Learned estimates of DFT results for materials that may not exist

Calculations on Sm₄Y₈Lu₂B₄O₂₇ (P3̄m1, no. 164) with ML-DFT-r2SCAN yield a vibrational free energy (200 K) of 64.0 meV/atom.